According to ML-r2SCAN+rVV10 with HSE06 band edges, tin dioxide (101) (rutile structure) with an aluminum(001) overlayer has a Schottky barrier Φn of -0.44 eV.
At the ML-r2SCAN+rVV10 with HSE06 band edges level, K-terminated potassium magnesium fluoride (001) (cubic perovskite structure) with a vanadium(110) overlayer shows a Schottky barrier Φn of 3.02 eV.
At the ML-r2SCAN+rVV10 with HSE06 band edges level, niobium pentoxide (110) (B-type pentoxide structure) with a titanium nitride (001) overlayer shows a Schottky barrier Φn of 0.55 eV.
At the ML-r2SCAN+rVV10 with HSE06 band edges level, beryllium aluminate (101) (olivine structure) with a zinc(0001) overlayer shows a Schottky barrier Φn of 4.16 eV.